{"compound": "Zr₂Nb₈ReAs", "space_group": "R3, No. 146", "method": "ML-DFT-r2SCAN", "optical reflectivity R at 633 nm [%]": 61.8}
{"compound": "W₂AlB₃", "space_group": "P4mm, No. 99", "method": "ML-DFT-r2SCAN", "optical reflectivity R at 633 nm [%]": 45.8}
{"compound": "Sr₂MnAu₃Sn₄", "space_group": "Amm2, No. 38", "method": "ML-DFT-r2SCAN", "optical reflectivity R at 633 nm [%]": 54.8}
{"compound": "VRu6Ga5", "space_group": "Immm", "method": "ML-DFT-r2SCAN", "optical reflectivity R at 633 nm [%]": 49.0}
{"compound": "NbFeTe₅", "space_group": "I222, No. 23", "method": "ML-r²SCAN+rVV10", "optical reflectivity R at 633 nm [%]": 43.4}
{"compound": "ScLaAl4", "space_group": "F-43m", "method": "ML-DFT-r2SCAN", "optical reflectivity R at 633 nm [%]": 62.4}
{"compound": "CaMn₃Si₂", "space_group": "P6/mmm, No. 191", "method": "ML-DFT-r2SCAN", "optical reflectivity R at 633 nm [%]": 49.0}
{"compound": "Ga₂MgZn₇", "space_group": "P4̄m2, No. 115", "method": "ML-DFT-r2SCAN", "optical reflectivity R at 633 nm [%]": 77.2}
{"compound": "WCuSi", "space_group": "Pnma, No. 62", "method": "ML-DFT-r2SCAN", "optical reflectivity R at 633 nm [%]": 49.5}
{"compound": "Sc₂IrCoIn₄", "space_group": "Amm2, No. 38", "method": "ML-DFT-r2SCAN", "optical reflectivity R at 633 nm [%]": 52.5}
{"compound": "NbMnW₂", "space_group": "P4/mmm, No. 123", "method": "ML-DFT-r2SCAN", "optical reflectivity R at 633 nm [%]": 61.2}
{"compound": "CaNi₆P₄", "space_group": "P6̄m2, No. 187", "method": "ML-DFT-r2SCAN", "optical reflectivity R at 633 nm [%]": 46.4}
{"compound": "HfZr₂Cu₃Al₃", "space_group": "Amm2, No. 38", "method": "ML-DFT-r2SCAN", "optical reflectivity R at 633 nm [%]": 55.3}
{"compound": "ZrTaCu2", "space_group": "Fm-3m", "method": "ML-DFT-r2SCAN", "optical reflectivity R at 633 nm [%]": 56.0}
{"compound": "Sc4BiGe2Se", "space_group": "P2/m", "method": "ML-DFT-r2SCAN", "optical reflectivity R at 633 nm [%]": 43.8}
{"compound": "Sc₂WCu", "space_group": "P4/mmm, No. 123", "method": "ML-DFT-r2SCAN", "optical reflectivity R at 633 nm [%]": 56.2}
{"compound": "Li₂LaCu₉", "space_group": "P4/mbm, No. 127", "method": "ML-DFT-r2SCAN", "optical reflectivity R at 633 nm [%]": 69.9}
{"compound": "Ba₁₀Hf₅Ni₁₂Ru₂Rh", "space_group": "Fm3̄, No. 202", "method": "ML-DFT-r2SCAN", "optical reflectivity R at 633 nm [%]": 50.3}
{"compound": "ScZr₃Zn₈", "space_group": "P3m1, No. 156", "method": "ML-DFT-r2SCAN", "optical reflectivity R at 633 nm [%]": 58.4}
{"compound": "LaYSb₆Rh₄", "space_group": "Cm, No. 8", "method": "ML-DFT-r2SCAN", "optical reflectivity R at 633 nm [%]": 51.0}
{"compound": "CaAuZn₂Al", "space_group": "Imm2, No. 44", "method": "ML-DFT-r2SCAN", "optical reflectivity R at 633 nm [%]": 73.3}
{"compound": "ZrBaPtZn", "space_group": "I4̄m2, No. 119", "method": "ML-DFT-r2SCAN", "optical reflectivity R at 633 nm [%]": 51.7}
{"compound": "Sc₂NiSi₃", "space_group": "Amm2, No. 38", "method": "ML-DFT-r2SCAN", "optical reflectivity R at 633 nm [%]": 52.9}
{"compound": "CaPt2Zn2", "space_group": "I4/mmm", "method": "ML-DFT-r2SCAN", "optical reflectivity R at 633 nm [%]": 60.1}
{"compound": "Zr3Co3Tl", "space_group": "Cmcm", "method": "ML-DFT-r2SCAN", "optical reflectivity R at 633 nm [%]": 56.5}
{"compound": "ZnZr₈N₄", "space_group": "I4/m, No. 87", "method": "ML-DFT-r2SCAN", "optical reflectivity R at 633 nm [%]": 50.8}
{"compound": "Fe₃ZrN", "space_group": "Pm3̄m, No. 221", "method": "ML-DFT-r2SCAN", "optical reflectivity R at 633 nm [%]": 51.5}
{"compound": "WMo₂Al", "space_group": "Fm3̄m, No. 225", "method": "ML-DFT-r2SCAN", "optical reflectivity R at 633 nm [%]": 54.7}
{"compound": "CoRu3", "space_group": "Pm-3m", "method": "ML-DFT-r2SCAN", "optical reflectivity R at 633 nm [%]": 77.3}
{"compound": "SY₄", "space_group": "C2/m, No. 12", "method": "ML-DFT-r2SCAN", "optical reflectivity R at 633 nm [%]": 49.4}
{"compound": "CaPt₅", "space_group": "P6/mmm, No. 191", "method": "ML-DFT-r2SCAN", "optical reflectivity R at 633 nm [%]": 66.6}
{"compound": "V₅Ti₂W", "space_group": "Pbam, No. 55", "method": "ML-DFT-r2SCAN", "optical reflectivity R at 633 nm [%]": 54.6}